Task: estimate the ML-DFT-r2SCAN result for Cl$_6$Na$_4$Sn in Cmcm, No. 63.
Answer: bulk modulus B 23.1 GPa

Task: estimate the ML-DFT-r2SCAN result for Cu$_6$Mg$_4$Ru$_2$Zr$_9$ in Cm, No. 8.
Answer: bulk modulus B 107 GPa

Task: estimate the ML-DFT-r2SCAN result for Ru$_3$TaTi$_2$ in P4/mmm, No. 123.
Answer: bulk modulus B 241 GPa

Q: What does ML-r2SCAN+rVV10 give for As$_5$In$_6$KTe$_2$ in P$\bar{4}$m2, No. 115?
A: The bulk modulus B is 43.4 GPa.